Machine-learning estimates, not calculations

We ran estimated r2SCAN+rVV10 on a tetragonal AgAlSe2(101)/orthorhombic SiSe2(010) stack and found that its interfacial work of separation is 0.33 J/m2.

When a W(100) (Pm-3n)/cubic Ni3Si(100) stack is calculated with estimated r2SCAN+rVV10, the interfacial work of separation is 6.19 J/m2.

We ran estimated r2SCAN+rVV10 on the interface between Au(111) and Nb2O5(110) (remark: this method failed a lab check: a work of adhesion's change between two substrates) and found that its interfacial work of separation is 0.68 J/m2.

When an orthorhombic PtGe2(110)/orthorhombic CaPtO3(110) stack is calculated with estimated r2SCAN+rVV10 (remark: this method failed a lab check: work of separation), the interfacial work of separation is 2.45 J/m2.

When a cubic BaNbO3(100)/cubic Y2C3(100) stack is calculated with estimated r2SCAN+rVV10, the interfacial work of separation is 2.14 J/m2.

We ran estimated r2SCAN+rVV10 on a tetragonal ZrO2(100)/TiO2(112) (I4_1/amd) stack and found that its interfacial work of separation is 1.09 J/m2.

When R-3 CaSnO3(01-12) on C2/c CaGa4O7(100) is calculated with estimated r2SCAN+rVV10, the interfacial work of separation is 1.63 J/m2.

When an orthorhombic BaPd(010)/orthorhombic ScGe(111) stack is calculated with estimated r2SCAN+rVV10, the interfacial work of separation is 0.98 J/m2.

We ran estimated r2SCAN+rVV10 on a hexagonal Zr3Al3C5(0001)/tetragonal BaTiO3(100) stack (remark: this method failed a lab check: work of separation) and found that its interfacial work of separation is 2.62 J/m2.

When Fd-3m Si(110) on Pm-3m K3AuO(110) is calculated with estimated r2SCAN+rVV10, the interfacial work of separation is 0.83 J/m2.

When a hexagonal Zr2InN(0001)/TiO2(110) (P4_2/mnm) stack is calculated with estimated r2SCAN+rVV10 (remark: this method failed a lab check: work of separation), the interfacial work of separation is 3.75 J/m2.

When a hexagonal TiB2(10-11)/monoclinic CuAl(001) stack is calculated with estimated r2SCAN+rVV10, the interfacial work of separation is 2.7 J/m2.